Surrogate-model predictions

At the estimated r2SCAN+rVV10 level, CdI2-type palladium ditelluride (0001) deposited on cubic zirconia(110) (remark: this method failed a lab check: work of separation) shows a work of separation of 0.6 J/m².
At the estimated r2SCAN+rVV10 level, rhombohedral bismuth(01-12) deposited on hexagonal hafnium(0001) shows a work of separation of 2.7 J/m².
According to estimated r2SCAN+rVV10, I41/amd CaCrO4(110) on Fm-3m HfO2(111) has a work of separation of 0.9 J/m².
According to estimated r2SCAN+rVV10, Cmcm HfSi2(021) on R-3m CuCrO2(1-102) (remark: this method failed a lab check: work of separation) has a work of separation of 1.3 J/m².
At the estimated r2SCAN+rVV10 level, tetragonal Ba2ZrO4(110) deposited on hexagonal InGaO3(0001) shows a work of separation of 2.1 J/m².
According to estimated r2SCAN+rVV10, face-centered cubic gold(100) deposited on rhombohedral boron subphosphide (10-11) (remark: this method failed a lab check: work of separation) has a work of separation of 2.7 J/m².
At the estimated r2SCAN+rVV10 level, Pm-3m BaMoO3(110) on P-4m2 InGaAs2(001) [zincblende (100)] (remark: this method failed a lab check: work of separation) shows a work of separation of 0.8 J/m².
According to estimated r2SCAN+rVV10, I4/mmm Pa(110) on Pm-3m YbHg(111) has a work of separation of 2.3 J/m².
At the estimated r2SCAN+rVV10 level, rhombohedral sodium yttrium sulfide (0001) deposited on monoclinic zinc metavanadate (001) shows a work of separation of 0.4 J/m².
According to estimated r2SCAN+rVV10, CsCl-type TbMg(100) deposited on cubic TmAu(100) has a work of separation of 2.8 J/m².
At the estimated r2SCAN+rVV10 level, tetragonal Ga2AsP(100) [zincblende (110)] deposited on B1 potassium fluoride (100) shows a work of separation of 0.2 J/m².
According to estimated r2SCAN+rVV10, B32 LiGa(100) deposited on cubic silver chloride (100) (remark: this method failed a lab check: work of separation) has a work of separation of 1.2 J/m².